Ga4O3 in Pnnm
functional: ML-r2SCAN meta-GGA
hole mass: 0.62 m_e

V3Ta/a-ZrO2, with 4.5 interfacial O atoms per nm²
functional: ML-r2SCAN meta-GGA
remark: a learned potential made the glass
unrelaxed work of separation: 3.66 J/m²